Estimates, from a fitted model

For each compound: ML-estimated a lattice parameter [Å]; ML-estimated volume per atom [Å³/atom]; ML-estimated Debye temperature θ_D [K]; ML-estimated enthalpy of formation from the elements [eV atom⁻¹]; ML-estimated compression modulus [GPa]
Ge<sub>2</sub>MnOSe<sub>6</sub>Yb<sub>2</sub> (P-42<sub>1</sub>m, no. 113) = 8.6 23.3 210 -1.28 53
rhombohedral FOPr = 3.95 15.11 385 -4.15 120
Ba14MnSb11 (I41/acd) = 13.6 39.3 160 -1.14 31
Ce<sub>0.8</sub>Nd<sub>0.2</sub>O<sub>1.875</sub> (Fm-3m, no. 225) = 5.64 13.79 438 -3.79 190
LuN<sub>6</sub>Si<sub>6</sub> (P6/mmm, no. 191) = 7.0 11.70 727 -1.25 180
Sr3YRhO6 (R-3c) = 9.6 14.15 433 -2.87 130
Au<sub>2</sub>LuSn (Fm-3m, no. 225) = 6.8 20.2 161 -0.67 110
ErHfNbVZr (Im-3m, no. 229) = 3.77 21.4 194 -0.06 90